compound; space group; case; theory; remark; result
monoclinic YMoB3; P21/m; migration of the molybdenum vacancy, path: the easiest; ML-r2SCAN on a learned potential's paths; -; migration energy ΔE_m 3.63 eV
Re on Si(110), with segregated In; -; -; ML-DFT (r2SCAN); -; specific interface energy γ_i 1.03 J m⁻²
orthorhombic BaCaMgF6; Imma; -; ML-DFT (r2SCAN); -; incompressibility 68 GPa
RbAlO2; I-42d; C on O's site; ML-r2SCAN with HSE06 band edges; further charges may be stable; E(0/-) - E_VBM 4.04 eV
monoclinic InCo3H6Ir2F12; P2; -; ML-r2SCAN+U and HSE06; -; electronic contribution to the dielectric constant 2.69
GaN (000-1) contacted by Pd2Si; -; -; ML-DFT (r2SCAN); -; specific interface energy γ_i 1.80 J m⁻²
trigonal Ge2As2Se5; P-3m1; -; ML-r2SCAN+rVV10; -; modulus of rigidity 29.7 GPa
Si0.68Mg0.32OxNy glass (N/(N+O) = 0.21); -; -; ML-DFT (r2SCAN); a learned potential made the glass; estimated band gap E_g including band-tail states 3.57 eV
Au3Al on a-Al2O3; -; -; ML-DFT (r2SCAN); a learned potential made the glass; unrelaxed W_ad 1.22 J m⁻²
BP (001) contacted by Mo3Ga; -; -; ML-DFT (r2SCAN); -; specific interface energy γ_i 1.75 J m⁻²
(211)-oriented cubic Ru6GaSn surface; Fm-3m; -; ML-RPBE; -; energy of nitrogen adsorption with the revised Perdew–Burke–Ernzerhof (RPBE) functional -0.57 eV
orthorhombic RaZrBr6; Pmma; -; ML-r2SCAN and r2SCAN+rVV10; -; static ε_r 9.2